Estimates, from a fitted model

# ML-estimated bulk modulus [GPa]
AgCoF₄ = 50
MoAs = 180
CaTi4Zn3O12 = 200
SiMo₅C₂ = 280
Zr₂S (C2/m) = 130
AlBe12 = 110
La₂In₀.₈Fe₀.₂Pd₂ (P4/mbm) = 68
Sr₂MnO₃ = 100
ZrAsTe = 90
Li₂MgS₂H₈O₁₂ = 35
LaIrSn₅ = 80
ZrRuO4 = 230
Co₃O = 170
SrH₂Mo₂O₈ (P2₁/c) = 42
LaCeScSiO7 = 130
OGe₂As₃ (F4̄3m) = 33
MnCu₂O₄ = 130
SiS₀.₁₅Se₁.₈₅ = 15
HfGeO = 180
Mg(MnAs)₂ = 52
Sr₂TcIr₂Cl₉ = 28
Ga₀.₄Ni₀.₆H = 130
I2O7 = 28
Si₃Pt₅ = 220